## KTa0.25Nb0.75O3/PbSnO3 interface on SrTiO3(001)
an ML model of a dielectric-dependent hybrid with spin–orbit coupling results
remark: this method failed a lab check
conduction-band edge of PbSnO3 above that of KTa0.25Nb0.75O3: 0.7 eV

## Ca7YZn6In3Cu (P2_1/m, no. 11)
ML-DFT (r2SCAN) results
bare plasma frequency ω_pl: 2.6 eV

## Cu5C3N (P3m1, no. 156), Cu_C–C_Cu double antisite, charge: 0
ML-DFT (r2SCAN) results
antisite pair formation energy (nearby sites): 2.1 eV

## Pd (Fm-3m), dilute Au solute
ML-DFT (r2SCAN) results
solution energy relative to the elemental solute: -0.1 eV